# Neural-network predictions for materials that may not exist

compound; space group; case; functional; remark; result
Cu3PSe2S2; C2; -; ML-DFT-r2SCAN; -; bulk modulus B0 79 GPa
amorphous silicon yttrium zirconium oxide (Y/(Si+Y+Zr) = 0.32, Zr/(Si+Y+Zr) = 0.07); -; -; ML-r2SCAN+rVV10; a learned potential made the glass; formation energy per atom (E_form) -3.30 eV/atom
a-SiO2/a-HfO2 interface with Lu–W oxide interlayer (cation ratio 50:50); -; -; ML-DFT-r2SCAN; "a learned potential made the glass; this method failed a lab check; the HfO2 is largely crystalline"; threshold voltage shift -0.099 V
a-Ti–Ge–Si (36 at.% Ti, 25 at.% Ge and 39 at.% Si); -; -; ML-DFT-r2SCAN; a learned potential made the glass; total dielectric constant (electronic + ionic) 18.7
tetragonal SrAl2SnAs4; I-4; -; ML-r2SCANh; -; static εr 15.7
ZrVSi on ZnO(000-1); -; -; ML-DFT-r2SCAN; -; interface energy per unit area -2.84 J m-2
MoN on an AlSb(110) substrate; -; -; ML-DFT-r2SCAN; -; interface energy per unit area -2.91 J m-2
Ag2ZrS3; Cc; -; ML-DFT-r2SCAN; without LO-TO splitting; highest phonon wavenumber at q = 0 (without LO–TO splitting) 345 cm⁻¹
amorphous zirconium lanthanum hafnium oxide (La/(Zr+La+Hf) = 0.12, Hf/(Zr+La+Hf) = 0.09); -; -; ML-r2SCAN+rVV10; a learned potential made the glass; mass density 5.97 g/cm^3
monoclinic Hf8P7; C2/m; neutral vacant phosphorus site (Va_P), P-rich limit; ML-DFT-r2SCAN; -; E_f 3.61 eV
PdGeSe4; P2/m; neutral Se vacancy, Se-rich; ML-r2SCAN+D4; -; E_f 1.11 eV
tetragonal Zn2SnSe4; I-4; tin-site arsenic (As_Sn); ML-DFT-HSE06; further charges may be stable; (0/+1) donor level above the valence band 1.11 eV
monoclinic tin diselenide (SnSe2); P2_1/c; (100)-oriented surface; ML-r2SCAN+rVV10; -; ionization energy 6.17 eV
tetragonal Al2SbAs; I-42d; antimony-site carbon (C_Sb); ML-r2SCAN+rVV10 with HSE06 band edges; further charges may be stable; (-1/0) acceptor level above the valence band 0.03 eV
amorphous hafnium yttrium aluminum titanium oxide (Y/(Hf+Y+Al+Ti) = 0.23, Al/(Hf+Y+Al+Ti) = 0.06, Ti/(Hf+Y+Al+Ti) = 0.03); -; -; ML-r2SCAN+rVV10; a learned potential made the glass; mass density 8.11 g/cm^3
rhombohedral La3O3Po(10-11) surface; R-3; -; ML-DFT-r2SCAN; -; E_surf 0.63 J m-2
Ba2Hf3Zn2GaN2; Pm-3m; (221) surface; ML-DFT-r2SCAN; -; E_surf 1.00 J m-2
orthorhombic SnReO4Cl; Pmn2_1; -; ML-DFT-r2SCAN; -; predicted VBM–CBM gap 3.00 eV
trigonal LiTi3Se8C8; P3m1; -; ML-DFT-r2SCAN; -; formation enthalpy -0.50 eV/atom
orthorhombic Ti2CdGe(102) surface; Pmma; -; ML-DFT-r2SCAN; -; E_surf 1.38 J m-2
tetragonal Hg4BeSe5; I-4; selenium-site bromine (Br_Se); ML-DFT-HSE06; further charges may be stable; (0/+1) donor level above the valence band 0.60 eV
amorphous aluminum phosphorus oxide (P/(Al+P) = 0.14); -; -; ML-DFT-r2SCAN; a learned potential made the glass; total dielectric constant (electronic + ionic) 7.44
triclinic MoCd7Ge8As12P4; P1; -; ML-DFT-r2SCAN; -; bulk modulus B0 63 GPa
orthorhombic La2CuMnSe5; Cmc2_1; neutral vacant lanthanum site (Va_La), La-rich limit; ML-DFT-r2SCAN; -; E_f 6.89 eV